Estimates, from a fitted model

Each compound, then its ML-estimated band gap [eV]
As0.44P0.56 0.22
IrMnLa2O6 0.54
NbNaRb2Se4 2.4
Be0.5Cd0.5Se 2.9
KBi3O11Se2 3.3
Ni2CaO3 (Pmmn, orthorhombic) 2.7
Lu1.1Mn0.9Te3 0.53
PbW0.2Cr0.8O4 2.3
BaI1.8Br0.2H4O2 4.9
ZnLaAsSe 1.0
La1.8Nd0.2Ga0.33SbS5 1.8
BiGeVS6 1.2
HgYCsO3 3.6
AgGa0.4In0.6Se2 1.5
KCsS (Pnma, orthorhombic) 3.3
Sm1.96Gd0.04S3 2.6